amorphous Al2O3–HfSc interface, interfacial oxygen 7 nm⁻² / ML-DFT (r2SCAN) (remark: a learned potential made the glass) / unrelaxed work of separation 2.75 J/m²
lutetium tantalate (LuTaO4) in C2/c, Pd_{Lu} center, optimal growth conditions for forming the defect / ML-r2SCAN with HSE06 band edges (remark: further charges may be stable) / formation energy with Fermi level in mid gap 1.31 eV